Values estimated by a neural network for materials that may not exist (not calculations).

formula & symmetry & method & bulk modulus [GPa] \\
\hline
tetragonal Th$_4$Zr$_3$Ta$_3$Ni$_2$Te$_{30}$ & P4/mmm & ML-r2SCAN & 32.4 \\
rhombohedral LaErTe$_2$ & R3m & ML-r2SCAN+rVV10 & 64 \\
BiB3O6 & Pca21 & ML-r2SCAN & 158 \\
Mg3Mn8SbF48 & P-1 & ML-r2SCAN+U+rVV10 & 27.7 \\